Formula & Space group & Method & Remark & Result \\
\hline
junction between Hg$_x$Mg$_{1-x}$Te (x = 0.625) and Hg$_{0.6875}$Zn$_{0.3125}$Se$_{0.0625}$Te$_{0.9375}$ grown on Hg$_{0.625}$Zn$_{0.375}$Te(001) & - & ML-HSE06+SOC & this method failed a lab check & VBO (first layer − the second layer) -0.2 eV \\
junction between Al$_{0.6875}$Ga$_{0.3125}$As$_{0.4375}$P$_{0.5625}$ and GaAs$_{1-x}$P$_x$ (x = 0.5625) grown on GaAs$_{0.5}$P$_{0.5}$(001) & - & ML-HSE06+SOC & this method failed a lab check & VBO (first layer − the second layer) -0.4 eV \\
monoclinic Ta$_5$Os(10$\bar{1}$) surface & C2/m, no. 12 & ML-r2SCAN+rVV10 & - & E$_{vac}$ − E$_F$ 4.1 eV \\
trigonal Zn$_4$Si$_4$Ni$_2$Pt & P$\bar{3}$m1, no. 164 & ML-r²SCAN & - & unscreened plasma frequency 5.5 eV \\